To the reader: each result here is what a machine-learned model estimates the named functional would give, not a calculation or measurement. Some random noise has been added.

With surrogate HSE06, the defect-pair binding energy (all species neutral, positive for attraction) for Be substituting for Te and one Zn atom adsorbed on the sheet side by side in monolayer MoTe2 is 1.9 eV.
What does surrogate HSE06 give for the defect-defect binding energy of the first-neighbour pair formed by an extra Ru atom between lattice sites and substitutional Bi on the O site in rhombohedral LaAlO3 (remark: all defects neutral)? about 3.25 eV.
Applied to the 1NN complex of Ru at an interstitial site with the Co-on-Al substitution in Al2O3 (R-3c), surrogate HSE06 gives the binding energy (cost of moving the two defects far apart, all species neutral) as 1.7 eV.
Based on surrogate HSE06, the defect-pair binding energy (all species neutral, positive for attraction) for a defect pair in BN (P63/mmc) with the O_N substitutional defect next to an extra Cu atom between lattice sites is estimated at 0.9 eV.
For Sb substituting for O as a nearest neighbour of substitutional Re on the Hf site in hafnon, HfSiO4, the pair dissociation energy (energy needed to split the neutral pair into isolated neutral defects) at the surrogate HSE06 level of theory is 2.5 eV.
We consider the Mn-on-W substitution next to Mo occupying one W site in bulk 2H-WS2 (remark: all defects neutral), for which the surrogate HSE06 pairwise binding energy is 0.7 eV.
Within the surrogate HSE06 approximation, the defect-pair binding energy for Br substituting for C paired with one Cu atom in an interstitial position at nearest-neighbour distance in SiC (P63mc) (remark: all defects neutral) takes the value about 0.3 eV.
For reference, the surrogate HSE06 neutral-pair binding energy (positive when the pair is more stable than its separate neutral parts) for an extra Zr atom between lattice sites immediately neighbouring one Cu atom in an interstitial position in Si2N2O is 1.38 eV.
If surrogate HSE06 is used for a vacant O site paired with the Au_i defect at nearest-neighbour distance in HfSiO4 (I41/amd) (remark: all defects neutral), the resulting binding energy is 6.77 eV.
The surrogate HSE06 functional places the defect-pair binding energy (all species neutral, positive for attraction) for Ni substituting for Ge immediately neighbouring one Sb atom in place of a host O atom in rutile GeO2 at 2.2 eV.
For a single Cd vacancy and S on the Te sublattice in adjacent positions in the zinc-blende CdTe lattice (remark: all defects neutral), surrogate HSE06 gives the defect-pair binding energy as 0.1 eV.
[surrogate HSE06] The pair binding energy (neutral charge states, negative if unbound) for a complex of Li at an interstitial site and one Na atom in place of a host Ti atom at nearest-neighbour separation in SrTiO3 (I4/mcm) is 3.7 eV.
